1. a-SiAlON (22.4 at.% Si, 19 at.% Al, 29.3 at.% O and 29.3 at.% N): ML-r2SCAN+rVV10 (remark: a learned potential made the glass) average cation coordination number 4.14
2. amorphous Zn44Sn25In24Pb7 oxide: ML-r2SCAN+rVV10 (remark: a learned potential made the glass) average cation coordination number 5.07
3. a-BiBMgON (36.8 at.% Bi, 5.7 at.% B, 4.7 at.% Mg, 21.7 at.% O and 31.2 at.% N): ML-r2SCAN+rVV10 (remark: a learned potential made the glass) average cation coordination number 4.58
4. amorphous hafnium scandium zirconium oxide (Hf<sub>0.44</sub>Sc<sub>0.34</sub>Zr<sub>0.22</sub>O<sub>1.83</sub>): ML-r2SCAN+rVV10 (remark: a learned potential made the glass) average cation coordination number 6.30
5. amorphous Pt53Nb31Si16 oxide: ML-r2SCAN+rVV10 (remark: a learned potential made the glass) average cation coordination number 4.92
6. amorphous tellurium niobium tantalum oxide (Te<sub>0.65</sub>Nb<sub>0.28</sub>Ta<sub>0.07</sub>O<sub>2.175</sub>): ML-r2SCAN+rVV10 (remark: a learned potential made the glass) average cation coordination number 4.61
7. a-AlSiON (22.8 at.% Al, 17.2 at.% Si, 42.6 at.% O and 17.4 at.% N): ML-r2SCAN+rVV10 (remark: a learned potential made the glass) average cation coordination number 4.22
8. amorphous hafnium zirconium boron oxide (Hf<sub>0.48</sub>Zr<sub>0.37</sub>B<sub>0.15</sub>O<sub>1.925</sub>): ML-r2SCAN+rVV10 (remark: a learned potential made the glass) average cation coordination number 6.09
9. amorphous Ge69Hf31 oxide: ML-r2SCAN+rVV10 (remark: a learned potential made the glass) average cation coordination number 4.82
10. amorphous strontium silicon tungsten oxide (Sr<sub>0.43</sub>Si<sub>0.35</sub>W<sub>0.22</sub>O<sub>1.79</sub>): ML-r2SCAN+rVV10 (remark: a learned potential made the glass) average cation coordination number 5.53
11. a-Si-K-O (cation ratio Si:K = 81:19): ML-r2SCAN+rVV10 (remark: a learned potential made the glass) average cation coordination number 4.54
12. amorphous S76Pb24 oxynitride with 34% N: ML-r2SCAN+rVV10 (remark: a learned potential made the glass) average cation coordination number 4.50
13. amorphous Ca45Ge37Hf18 oxynitride with 15% N: ML-r2SCAN+rVV10 (remark: a learned potential made the glass) average cation coordination number 5.33
14. amorphous La49Y43Al8 oxide: ML-r2SCAN+rVV10 (remark: a learned potential made the glass) average cation coordination number 6.10
15. amorphous silicon potassium boron oxide (Si<sub>0.73</sub>K<sub>0.16</sub>B<sub>0.11</sub>O<sub>1.705</sub>): ML-r2SCAN+rVV10 (remark: a learned potential made the glass) average cation coordination number 4.37
16. amorphous Zn70N30 oxide: ML-r2SCAN+rVV10 (remark: a learned potential made the glass) average cation coordination number 4.19